# Learned estimates of DFT results for possibly hypothetical materials

Calculations on the Mn_Sn + Sn_Mn antisite pair in Sn8Mn4ZrTh3 [P-4m2] (charge: 0) with ML-r2SCAN yield an energy to exchange two nearby atoms of 1.16 eV.